Estimated by a model fitted to DFT

[ML-estimated r2SCAN+rVV10] Cu3Al (001) (Pmmn) on top of SrF2 (111) (Fm-3m) (remark: this method failed a lab check: work of separation): work of separation W_sep = 0.48 J m-2
[ML-estimated r2SCAN+rVV10] Y3Ge4 (001) (Cmcm) on top of LaNbO4 (010) (C2/c) (remark: this method failed a lab check: work of separation): work of separation W_sep = 1.39 J m-2
[ML-estimated r2SCAN+rVV10] LaS (100) (Fm-3m) on top of V5Si3 (100) (I4/mcm): work of separation W_sep = 2.2 J m-2
[ML-estimated r2SCAN+rVV10] TiAlN2 (001) (P4/mmm) [rock salt (100)] on top of PbTiO3 (100) (Pm-3m) (remark: this method failed a lab check: work of separation): work of separation W_sep = 3.6 J m-2
[ML-estimated r2SCAN+rVV10] TbTe (100) (Fm-3m) on top of Pb (100) (Fm-3m): work of separation W_sep = 0.74 J m-2
[ML-estimated r2SCAN+rVV10] W(110) on MgB-ended MgB2(10−14) (aluminium diboride structure) (remark: this method has passed no lab check, and failed one on pairs that react): work of separation W_sep = 3.38 J m-2
[ML-estimated r2SCAN+rVV10] TbZn (111) (Pm-3m) on top of Cu (111) (Fm-3m): work of separation W_sep = 2.72 J m-2
[ML-estimated r2SCAN+rVV10] FeAl3Si2 (001) (Pbcn) on top of CrB (010) (Cmcm): work of separation W_sep = 5.06 J m-2
[ML-estimated r2SCAN+rVV10] Pm-3m Cu3Au(111) on R-3c Ti2O3(0001): work of separation W_sep = 2.09 J m-2
[ML-estimated r2SCAN+rVV10] Cmcm Zr3AlN(010) on Fm-3m GdSb(100): work of separation W_sep = 2.66 J m-2
[ML-estimated r2SCAN+rVV10] YPt3 (100) (Pm-3m) on top of CoGa (111) (Pm-3m): work of separation W_sep = 4.07 J m-2
[ML-estimated r2SCAN+rVV10] Hf3Si2 (100) (P4/mbm) on top of Ge (100) (Fd-3m) (remark: this method failed a lab check: work of separation): work of separation W_sep = 2.81 J m-2
[ML-estimated r2SCAN+rVV10] CuPd(110) on VC(001) (rock salt structure) (remark: this method has passed no lab check, and failed one on pairs that react): work of separation W_sep = 2.68 J m-2
[ML-estimated r2SCAN+rVV10] TiB (210)/CoAl (110) interface (remark: this method has passed no lab check, and failed one on pairs that react): work of separation W_sep = 4.46 J m-2
[ML-estimated r2SCAN+rVV10] YB2 (11-20) (P6/mmm) on top of Ge (100) (Fd-3m) (remark: this method failed a lab check: work of separation): work of separation W_sep = 2.31 J m-2
[ML-estimated r2SCAN+rVV10] Zr2Ni (110) (I4/mcm) on top of Si3Ge (210) (P-4m2) [diamond structure (310)] (remark: this method failed a lab check: work of separation): work of separation W_sep = 3.86 J m-2
[ML-estimated r2SCAN+rVV10] Ni(001) on La2O3(0001) (A-type sesquioxide structure) (remark: this method failed a lab check: a work of adhesion's change between two substrates): work of separation W_sep = 1.57 J m-2
[ML-estimated r2SCAN+rVV10] Ni3Sn4 (20-1) (C2/m) on top of YVO4 (100) (I41/amd) (remark: this method failed a lab check: work of separation): work of separation W_sep = 0.66 J m-2
[ML-estimated r2SCAN+rVV10] ZrW2 (111) (Fd-3m) on top of Ge (111) (Fd-3m) (remark: this method failed a lab check: work of separation): work of separation W_sep = 3.27 J m-2
[ML-estimated r2SCAN+rVV10] Zr2Si (001) (I4/mcm) on top of TiB (001) (Pnma): work of separation W_sep = 4.98 J m-2
[ML-estimated r2SCAN+rVV10] NbP (001) (I41md) on top of V5Si3 (100) (I4/mcm): work of separation W_sep = 5.85 J m-2
[ML-estimated r2SCAN+rVV10] Im-3m Mo(110) on Pm-3m YMg(110): work of separation W_sep = 3.12 J m-2
[ML-estimated r2SCAN+rVV10] Al-terminated Ti2AlC (0001)/Pd (001) interface (remark: this method has passed no lab check, and failed one on pairs that react): work of separation W_sep = 5.14 J m-2
[ML-estimated r2SCAN+rVV10] NaF (001)/Pb (111) interface (remark: this method failed a lab check: a work of adhesion's change between two substrates): work of separation W_sep = 0.24 J m-2